Task: estimate the ML-r2SCAN+rVV10 result for Rb6IrAu5Sb4 (rubidium iridium gold antimonide) (P2/m, monoclinic).
Answer: magnetization 0.005 T

Q: What does ML-DFT-r2SCAN give for Na2VF4 (sodium vanadium fluoride) (I4/mmm, tetragonal)?
A: The magnetization is 0.002 T.

Q: What does ML-r2SCAN+U give for SrCr2O4 (Fd-3m)?
A: The magnetization is 0.392 T.

Q: What does ML-DFT-r2SCAN give for PuClF2 (Cmcm)?
A: The magnetization is 0.824 T.